Machine-learning estimates, not calculations

Compound; Space group; Case; Method; Remark; Result
bixbyite yttria; -; Fe_{i}-K_{i} pair; ML-estimated HSE06; -; binding energy Eb (positive = bound) for (Fe_{i}–K_{i})⁻ from Fe_{i}⁰ + K_{i}⁻ 0.38 eV
copper(I) oxide; Pn-3m, #224; In_{Cu}-Nb_{Cu} pair; estimated HSE06; -; binding energy Eb (positive = bound) for (In_{Cu}–Nb_{Cu})²⁺ from In_{Cu}⁺ + Nb_{Cu}⁺ 0.09 eV
monoclinic zirconium dioxide; -; B_{Zr}-O_{i} pair; surrogate HSE06; shallow levels aren't counted; (+/0) level's depth below the conduction band minimum 3.81 eV
2H-molybdenum disulphide; P63/mmc, #194; P_{Mo}-Re_{Mo} pair; ML-predicted HSE06; -; binding energy Eb (positive = bound) for (P_{Mo}–Re_{Mo})⁰ from P_{Mo}⁻ + Re_{Mo}⁺ 0.38 eV
tungsten disulfide; P63/mmc, #194; In_{i} migration, bulk 2H, q=+1; ML-predicted r2SCAN; -; migration barrier 1.49 eV
CuAu-I ordered InGaAs2; -; C_{In}-Mo_{In} pair, ordered alloy phase; estimated HSE06; shallow levels aren't counted; (2+/+) level relative to the valence band maximum 0.35 eV
zinc-blende GaP; F-43m; Be on Ga's site next to Nb on Ga's site; ML-predicted HSE06; -; binding energy Eb (positive = bound) for EF at the VBM 0.64 eV
InGaZnO4; P2/m; P on Ga's site next to a vacancy of In, an ordered alloy; ML-predicted HSE06; shallow levels aren't counted; (0/-) level's depth below the conduction band minimum 1.91 eV
α-tin monoxide; P4/nmm, #129; Sc_{Sn}-Co_{i} pair; ML-predicted HSE06; -; binding energy Eb (positive = bound) for neutral pair from neutral constituents 1.29 eV
rutile TiO2; P42/mnm; In on Ti's site next to La on Ti's site; ML-estimated HSE06; -; binding energy Eb (positive = bound) for (In_{Ti}–La_{Ti})⁺ from In_{Ti}⁰ + La_{Ti}⁺ 0.41 eV
zinc blende indium phosphide; -; La_{In}-N_{P} pair; surrogate HSE06; -; binding energy Eb (positive = bound) for (La_{In}–N_{P})⁰ from La_{In}⁰ + N_{P}⁰ 0.47 eV
alpha-Al2O3; R-3c; P on O's site next to Ta on Al's site; ML-HSE06; -; binding energy Eb (positive = bound) for (P_{O}–Ta_{Al})³⁻ from P_{O}⁻ + Ta_{Al}²⁻ 0.23 eV
silicon carbide; P63mc, #186; Vac_{C}-mediated Hf_{C} diffusion, 4H, q=+2; ML-r2SCAN; -; migration barrier 6.17 eV
hexagonal lanthana; -; Sr_{La}-Zn_{La} pair; ML-HSE06; -; binding energy Eb (positive = bound) for (Sr_{La}–Zn_{La})⁻ from Sr_{La}⁻ + Zn_{La}⁰ 0.21 eV
carbon; Fd-3m, #227; Be_{i} migration, diamond-cubic, q=+2; ML-r2SCAN; -; migration barrier 1.59 eV
monoclinic gallium(III) oxide; -; Mn_{Ga}-H_{i} pair; estimated HSE06; shallow levels aren't counted; (2+/+) level relative to the valence band maximum 1.24 eV